Values estimated by a neural network for possibly hypothetical materials (not calculations)

With ML-DFT (r2SCAN), we obtain for RaMg₃GeN₄ in #8 an electron effective mass m* of 0.264 mₑ.

With ML-r2SCAN+rVV10, we obtain for ZrCuAg2N2O9 in P-1 an electron effective mass m* of 14.0 mₑ.

Calculations on CaTiF₆ in #166 with ML-DFT (r2SCAN) yield an electron effective mass m* of 10.7 mₑ.

With ML-r2SCAN+U+rVV10, we obtain for ordered Na₀.₅Li₀.₅Ca₂MnF₈ in #57 an electron effective mass m* of 26.5 mₑ.

Calculations on Cs₂KCrCl₆ in #225 with ML-r2SCAN+U+rVV10 yield an electron effective mass m* of 3.0 mₑ.

Calculations on Au(AsF6)2 in P-1 with ML-r2SCAN+rVV10 yield an electron effective mass m* of 25.0 mₑ.

With ML-r2SCAN+U, we obtain for Sr₂ScO₃F in #129 an electron effective mass m* of 0.58 mₑ.

With ML-r2SCAN+U, we obtain for GeAlO₃ in #2 an electron effective mass m* of 1.05 mₑ.